Surrogate-model predictions

1. Ru(0001) on ScPO4(100) (zircon structure): surrogate r²SCAN+rVV10 (remark: this method failed a lab check: a work of adhesion's change between two substrates) interfacial cleavage energy 0.8 J/m^2
2. Cr3C(011) on YFeO3(100): surrogate r²SCAN+rVV10 (remark: this method failed a lab check: work of separation) work of separation (WoS) 3.3 J/m^2
3. NbBO4(110) on OsAl2(101): surrogate r²SCAN+rVV10 work of separation (WoS) 1.6 J/m^2
4. Ta(100) on TiRu(100): surrogate r²SCAN+rVV10 work of separation (WoS) 4.8 J/m^2
5. Cu(111) on LaAsTe(001): surrogate r²SCAN+rVV10 (remark: this method failed a lab check: work of separation) work of separation (WoS) 1.5 J/m^2
6. K(100) on CaTiO3(010): surrogate r²SCAN+rVV10 (remark: this method failed a lab check: work of separation) work of separation (WoS) 1.1 J/m^2
7. KYS2(10-14) on ZnSe2(110): surrogate r²SCAN+rVV10 work of separation (WoS) 0.6 J/m^2
8. Ta(110) on top of MnP-type NiGe(011): surrogate r²SCAN+rVV10 (remark: this method has passed no lab check, and failed one on pairs that react) interfacial cleavage energy 3.7 J/m^2